Neither calculated nor measured, every value below is a machine-learned model's estimate of what the named method would find. Some random noise has been added.

For reference, the estimated r2SCAN+rVV10 relaxed interfacial work of separation for the NiAl (110)/HfSi₂ (101) interface after the addition of F at a dose of 3.3e14 cm^-2 (remark: this method has passed no lab check, and failed one on pairs that react) is 1.64 J/m^2.
This section concerns an overlayer of Cu (001) on CoSi (110) with Cl impurities at 3.7e14 cm⁻² at the buried interface (remark: this method has passed no lab check, and failed one on pairs that react), whose relaxed work of separation (impurity left on the energetically preferred surface) in estimated r2SCAN+rVV10 is about 1.1 J/m^2.
Applied to the Pt₃Sn (111)/O-terminated PdCoO₂ (0001) boundary decorated with F at a coverage of 1/2 ML (remark: not checked against measurements), estimated r²SCAN gives the relaxed work of separation (impurity left on the energetically preferred surface) as about 0.1 J/m^2.
For the work of separation (relaxed, with the impurity staying on whichever surface gives the lower energy) of WC-terminated W₂C (110) covered first with C at 2.00 monolayer coverage and then with Ca (001) (remark: this method has passed no lab check, and failed one on pairs that react), estimated r2SCAN+rVV10 yields 1.73 J/m^2.
Method: estimated r²SCAN; property: relaxed work of adhesion; structure: Mo (110)/baddeleyite-type HfO₂ (111) with H at a dose of 6.2e14 cm^-2 between film and substrate (remark: not checked against measurements); value: 0.68 J/m^2.
With the estimated r²SCAN functional, the interfacial work of separation (both surfaces relaxed, impurity retained by the one that binds it more strongly) for the TiN (001)/α-cristobalite-type SiO₂ (001) boundary decorated with 1.0e15 atoms/cm² of O (remark: not checked against measurements) works out to about 1.8 J/m^2.
With the estimated r²SCAN functional, the relaxed film-substrate work of separation for a film of Sn (100) on YF₃ (001) with N impurities at 5.7e14 cm⁻² at the interface (remark: not checked against measurements) works out to 0.6 J/m^2.
Applied to LaGaO₃ (100) coated with Cu (111), with Mg at 4.7 atoms per nm² at the boundary (remark: this method failed a lab check: a work of adhesion's change between two substrates), estimated r2SCAN+rVV10 gives the relaxed film-substrate work of separation as about 1.7 J/m^2.
Our estimated r²SCAN estimate of the relaxed work of separation for Ni (001) deposited over B at 11.5 atoms per nm² on Pd-terminated PdCoO₂ (0001) (remark: not checked against measurements) is 4.9 J/m^2.
The estimated r²SCAN number for the relaxed separation work (lower of the values for leaving the impurity on the film or on the substrate) of the Bi (0001)/CoSi₂ (110) stack with a sheet density of 6.7e14 S atoms per cm² between the layers (remark: not checked against measurements) is 0.28 J/m^2.
Estimated r2SCAN+rVV10 interfacial work of separation for a film of Ru (0001) on LaAlO₃ (101̄0) with C at a dose of 7.9e14 cm^-2 at the interface (remark: this method failed a lab check: a work of adhesion's change between two substrates): 1.53 J/m^2.
